Surrogate-model predictions

[ML-estimated r2SCAN+rVV10] Pt2Ge3(100)/CaAgP(0001) (remark: this method failed a lab check: work of separation): work per unit area to separate the interface into two free surfaces = 1.6 J m⁻²
[ML-estimated r2SCAN+rVV10] Pm-3m FeCo(110) on I41/amd Mo2N(100): work per unit area to separate the interface into two free surfaces = 3.9 J m⁻²
[ML-estimated r2SCAN+rVV10] Pnnm FeAs2(101) on I4/mmm PbF4(001): work per unit area to separate the interface into two free surfaces = 2.2 J m⁻²
[ML-estimated r2SCAN+rVV10] ZrTe2(0001)/Ba2HfS4(001) (remark: this method failed a lab check: work of separation): work per unit area to separate the interface into two free surfaces = 0.4 J m⁻²
[ML-estimated r2SCAN+rVV10] P42/mnm MgF2(100) on Fm-3m RbCl(100): work per unit area to separate the interface into two free surfaces = 0.4 J m⁻²
[ML-estimated r2SCAN+rVV10] IrSi(010)/HfW2(111): work per unit area to separate the interface into two free surfaces = 5.1 J m⁻²
[ML-estimated r2SCAN+rVV10] Ti(0001)/In4Te3(010) (remark: this method failed a lab check: work of separation): work per unit area to separate the interface into two free surfaces = 1.8 J m⁻²
[ML-estimated r2SCAN+rVV10] Ama2 Sr2GeSe4(100) on Fm-3m PbS(110): work per unit area to separate the interface into two free surfaces = 0.6 J m⁻²
[ML-estimated r2SCAN+rVV10] Mn2Au(103)/ZrRu(110): work per unit area to separate the interface into two free surfaces = 3.4 J m⁻²
[ML-estimated r2SCAN+rVV10] Ti2AlN(0001)/Ta2N(0001): work per unit area to separate the interface into two free surfaces = 6.4 J m⁻²
[ML-estimated r2SCAN+rVV10] P63mc ZnO(10-10) on R-3 ZnPtF6(01-12): work per unit area to separate the interface into two free surfaces = 0.7 J m⁻²
[ML-estimated r2SCAN+rVV10] Pm-3m LaZn(100) on P63mc ZnO(10-10) (remark: this method failed a lab check: work of separation): work per unit area to separate the interface into two free surfaces = 2 J m⁻²
[ML-estimated r2SCAN+rVV10] Sc(0001) on WO2(100) (tugarinovite structure) (remark: this method has passed no lab check, and failed one on pairs that react): reversible work per unit area to separate the interface into two free surfaces = 3.3 J m⁻²
[ML-estimated r2SCAN+rVV10] NdHg(110)/BaWO4(001) (remark: this method failed a lab check: work of separation): work per unit area to separate the interface into two free surfaces = 0.9 J m⁻²
[ML-estimated r2SCAN+rVV10] PtS(101)/rhombohedral InSe(0001): work per unit area to separate the interface into two free surfaces = 0.3 J m⁻²
[ML-estimated r2SCAN+rVV10] BaPd(010)/NiB(010): work per unit area to separate the interface into two free surfaces = 1.4 J m⁻²
[ML-estimated r2SCAN+rVV10] Fm-3m TaN(100) on P63/mmc Ti3SiC2(0001): work per unit area to separate the interface into two free surfaces = 3.8 J m⁻²
[ML-estimated r2SCAN+rVV10] Ti2GaC(0001)/SmSI(0001) (remark: this method failed a lab check: work of separation): work per unit area to separate the interface into two free surfaces = 1.1 J m⁻²
[ML-estimated r2SCAN+rVV10] Zr3Si(100)/Ta2Se(001): work per unit area to separate the interface into two free surfaces = 1.6 J m⁻²
[ML-estimated r2SCAN+rVV10] NdSb(100)/hexagonal CdSe(10-10) (remark: this method failed a lab check: work of separation): work per unit area to separate the interface into two free surfaces = 0.6 J m⁻²
[ML-estimated r2SCAN+rVV10] SrTe(100)/BaNiO3(11-20): work per unit area to separate the interface into two free surfaces = 0.9 J m⁻²
[ML-estimated r2SCAN+rVV10] Pm-3m Cu3Au(111) on Fm-3m Li2Te(111) (remark: this method failed a lab check: work of separation): work per unit area to separate the interface into two free surfaces = 0.8 J m⁻²
[ML-estimated r2SCAN+rVV10] Rh(111)/Sb(01-15): work per unit area to separate the interface into two free surfaces = 2.5 J m⁻²
[ML-estimated r2SCAN+rVV10] AlAs(110)/Ca3SiO(100): work per unit area to separate the interface into two free surfaces = 1.3 J m⁻²